Estimates for ideal, clean interfaces

- ZrO2(111) (Fm-3m) with an AuI(001) (P42/ncm) overlayer: ML-estimated r²SCAN+rVV10 work of separation 0.3 J/m^2
- Tb(0001) (P63/mmc) with a ZrSi2(010) (Cmcm) overlayer: ML-estimated r²SCAN+rVV10 work of separation 3.5 J/m^2